At the ML-r2SCAN+rVV10 level, CuAlCOCl$_{4}$ (P$\bar{1}$, no. 2) shows an electron band mass of 13 m₀. According to ML-r2SCAN+rVV10 with HSE06 band edges, Ag vacancy in K2AgSbSe4 (Pnn2) (remark: further charges may be stable) has an acceptor level (0/−) above E$_{v}$ of 0.2 eV. At the ML-r2SCAN+rVV10 level, Fm-3m Ag(100) on I-42m V3S(110) (remark: this method failed a lab check) shows an interfacial work of separation of 2.0 J m⁻². According to ML-r2SCAN+rVV10, Si$_{2}$B$_{11}$As (Cm, no. 8) (remark: without LO-TO splitting) has a highest optical phonon frequency at Γ of 1010 cm-1. According to ML-r2SCAN+rVV10, Ge$_{3}$Si$_{13}$ (P1, no. 1) has a r2SCAN-BTE orientationally averaged lattice thermal conductivity at room temperature in the isotopically pure limit of 52 W/m·K. At the ML-DFT (r2SCAN) level, the (110) facet of SrZnGa$_{2}$S$_{5}$ (Pm, no. 6) (from the bulk band edges) shows an ionisation energy of 6.1 eV. According to ML-hybrid DFT (HSE06), CsRhNpTe3 (#63) has a predicted energy gap of 0.0 eV. At the ML model of a learned potential level, amorphous Si$_{0.84}$Mg$_{0.16}$O$_{1.25}$N$_{0.39}$ shows a mass density (ρ) of 2.5 g cm⁻³. According to ML-DFT (r2SCAN), amorphous Co$_{75}$Ni$_{14}$W$_{11}$ (remark: a learned potential made the glass) has an energy of formation from the elements of 0.2 eV atom⁻¹. At the ML-r2SCAN with HSE06 band edges level, a Re contact on 4H-SiC(000$\bar{1}$) (remark: this method failed a lab check) shows an n-SBH of 1.2 eV. At the ML-DFT (r2SCAN) level, Ta2Pd2Ru2RhAu (Pmmm) shows a predicted energy gap of 0.0 eV. At the ML-HSE06+SOC level, the In$_{0.6875}$Ga$_{0.3125}$As$_{0.625}$P$_{0.375}$/In$_{0.1875}$Al$_{0.8125}$As heterojunction, (001) orientation, at the in-plane lattice constant of Al$_{0.1875}$Ga$_{0.8125}$P (remark: this method failed a lab check) shows a valence band step from the second layer to the first layer of 0.4 eV.